Surrogate-model predictions

1. P42/nmc Nb4O5(101) on P63/mmc Co(10-10): estimated r2SCAN+rVV10 work of separation (WoS) 2.51 J/m^2
2. SrZrN2(10-14) (R-3m) with a Nb3Si2(100) (P4/mbm) overlayer: estimated r2SCAN+rVV10 (remark: this method failed a lab check: work of separation) work of separation (WoS) 2.36 J/m^2
3. Cu2MgSiS4(010) (Pmn2_1) with a Li3N(11-20) (P6/mmm) overlayer: estimated r2SCAN+rVV10 work of separation (WoS) 1.57 J/m^2
4. TaN(10-10) (P-6m2) with a Nb2B3(111) (Cmcm) overlayer: estimated r2SCAN+rVV10 work of separation (WoS) 2.12 J/m^2